Provenance: each value below was estimated by a machine-learned model emulating the named method, and none was calculated or measured. Some random noise has been added.

For substitutional B at an interface site in the FeCo2Si/Si(110) stack (remark: an idealized interface), the segregation energy at the estimated r²SCAN level of theory is about -0.4 eV.
The estimated r²SCAN data give the solute segregation energy (energy with the dopant at its preferred interface site less that with it in the semiconductor) for a single Al atom replacing Si located at the Si(110)/HfRh3 boundary (remark: an idealized interface) as -2.0 eV.
The estimated HSE data give the pairing energy (neutral pair from neutral constituents, positive = bound) for the S(Ge)-F(Si) associate in zinc-blende GeSi (chemically ordered alloy) as 2.18 eV.
For the interface between Ag(111) and Ni2Si(210) containing H at a dose of 1.4e15 cm^-2 (remark: not checked against measurements), the estimated r²SCAN interfacial work of separation is 0.6 J m⁻².
If you need the binding energy (positive if they attract) (between neutral defects) for the Pt–Ag complex (Pt_Ga–Ag_i) in GaP (gallium phosphide), estimated HSE gives 0.6 eV.
The entry for the Zn_i defect bound to a vacancy whose nearest neighbours include two As in diamond cubic Si (Fd-3m) records the estimated HSE trapping energy (energy released when the neutral cluster binds one more neutral interstitial) as about 4.4 eV.
System: a monovacancy with three B and one Si substituted in its first shell in diamond-cubic germanium (Fd-3m); functional: estimated HSE; vacancy-dopant cluster binding energy (amount by which the neutral cluster lies below all its isolated neutral parts): 0.37 eV.
In the case of Be occupying one Si site at an interface site in the Y2In (relaxed from COD 1539401)/Si(111) stack (remark: an idealized interface), the segregation energy (energy change on moving the dopant from inside the semiconductor to its most stable interface site) from estimated r²SCAN is -2.17 eV.
Our estimated HSE estimate of the association energy (neutral defects, positive if bound) for substitutional fluorine on the oxygen site neighboring substitutional sodium on the copper site in cuprite red copper oxide is about 0.9 eV.
For reference, the estimated HSE binding energy (positive if they attract) (between neutral defects) for the Ru–Au complex (Ru_i–Au_Si) in diamond cubic silicon is about 1.5 eV.
At the estimated HSE level, the pair binding energy (neutral pair from neutral constituents, isolated defects minus complex) for B_{Si}-S_{Si} in silicon-I is 1.79 eV.
Entry for the NbB2/Si(110) heterointerface hosting a single Hf interstitial (remark: an idealized interface): estimated r²SCAN bulk-to-interface segregation energy = -2.4 eV.
Q: What is the estimated r²SCAN work of separation after relaxation for the Ag(111)/corundum-structured Al2O3(0001) junction incorporating 7.3 atoms/nm² of H (remark: not checked against measurements)? A: about 0.2 J m⁻².
Within the estimated r²SCAN approximation, the bulk-to-interface segregation energy for the Na/Si(100) interface with substitutional Mg on the Si site (remark: an idealized interface) takes the value about -1.6 eV.
What does estimated HSE give for the Eb (energy released on pairing) for neutral pair from neutral constituents of W_{Si}–Taᵢ in Si? 2.2 eV.
Next is Ge containing the O_i defect attached to a vacancy whose nearest neighbours include four C, where estimated HSE puts the interstitial detachment energy (cost of moving the added interstitial far from the cluster, all species neutral) at 1.2 eV.
